These calculated values have been blurred a little, so none is exact

formula & space group & case & theory & remark & result \\
\hline
m-HfO2 & - & Ba_Hf-F_O complex & approximate HSE06 & the host may rearrange around Ba_Hf(0) & binding energy (positive if they attract) (between neutral defects) 4.26 eV \\
α-quartz SiO2 & - & single P atom replacing Si with As at a site normally held by Si as its nearest neighbour & approximate HSE06 & the host may rearrange around As_Si–P_Si(0) & binding energy of the pair in charge state 0 2.04 eV \\
α-Al2O3 & R-3c & N_O substitutional defect adjacent to a vacancy on the O sublattice & approximate HSE06 & - & neutral complex dissociation energy 1.56 eV \\
monoclinic Ga2O3 & - & Zr occupying one Ga site with the H interstitial as its nearest neighbour & approximate HSE06 & - & complex binding energy with E_F at mid-gap -0.09 eV \\